Estimated by a model fitted to DFT

Within ML-r2SCAN+rVV10, Cu3Al (100)/LaPd3 (111) is found to have a separation work of 2.77 J m-2.
Within ML-r2SCAN+rVV10, RhTe (10-10)/Zr5Te6 (11-20) is found to have a separation work of 1.31 J m-2.